Rough figures, taken from calculations and perturbed at random

At the approximate HSE06 level, a pair made of substitutional vanadium on the Si site and the C vacancy in 4H-SiC in P6_3mc, #186 shows a binding energy of the complex (positive = bound) for vanadium_Si[1-] + V_C[0] -> (vanadium_Si-V_C)[1-] of 2.91 eV.